Estimates, from a fitted model

Columns: ML-estimated band gap E_g [electronvolts]; ML-estimated volume per atom [Å³]; ML-estimated Young modulus [gigapascals]; ML-estimated thermal conductivity [W/mK]; ML-estimated melting point [kelvin]
KNa2TeS6 = 2.24, 25.8, 24.8, 0.87, 640
HgTe0.2O0.8 = 1.06, 19.34, 42.5, 1.01, 940
In0.97Ga0.03VO4 = 3.24, 13.39, 114, 6.2, 1500
RbNa3Gd2Te5 (rubidium sodium gadolinium telluride) = 1.92, 34.1, 33.8, 0.80, 1300
cubic Pb0.9Ba0.1Se (lead barium selenide) [Fm-3m] = 0.40, 29.4, 66, 1.02, 1300
Lu0.29Ce0.71In3S6 = 1.16, 22.6, 69, 0.98, 1400
K2NaVO4 (potassium sodium vanadium oxide) = 3.85, 16.27, 42.7, 1.46, 1200
Zr0.92Ti0.08H4N2S = 2.89, 11.26, 45.4, 3.34, 840
Ba2SmIn0.72Al0.28Te5 = 1.36, 35.7, 43.0, 0.53, 1400
KIn0.01P0.99S2 = 2.51, 26.6, 19.1, 1.44, 730
Ga2HgSe2S2 = 2.38, 23.8, 57, 1.32, 1200
CuSeCl = 1.73, 22.2, 33.3, 1.19, 650
BaGe2As1.6Sb0.4 = 0.66, 26.8, 69, 1.66, 1200
RbAu3S2 (rubidium gold sulfide) = 2.26, 26.5, 17.5, 0.87, 860
Cs2ZnSi3Te8 = 1.71, 36.1, 22.3, 0.68, 880
Zn0.9Fe0.1S = 3.02, 19.65, 84, 4.79, 1600